The numbers that follow are not calculations or measurements: all are machine-learned estimates of what the specified method would give. Some random noise has been added.

Going by estimated HSE06, the binding energy of the complex (neutral pair from neutral constituents, energy released on pairing) for the complex formed by an interstitial W atom and Au at a substitutional site in α-Ge should be 1.67 eV.
When a substitutional boron atom at the interface of Ti<sub>5</sub>Si<sub>3</sub> on Ge(001) (remark: an idealized interface) is treated with estimated r2SCAN, the bulk-to-interface segregation energy is -0.59 eV.
The estimated HSE06 prediction for the E_bind for neutral defects (positive if bound) of Sb on O's site next to Zn on Ce's site in ceria (CeO2) (Fm-3m) is 4.4 eV.
What does estimated HSE06 give for the binding energy of the complex (neutral pair from neutral constituents, positive means attraction) of a vanadium dopant on a Si site next to interstitial Hf in zinc-blende SiGe (ordered alloy)? 1.4 eV.
